Machine-learning estimates, not calculations

* Bi2Ir2O7 (110) on top of YPt3 (110): ML-estimated r2SCAN+rVV10 interfacial work of separation 3 J/m^2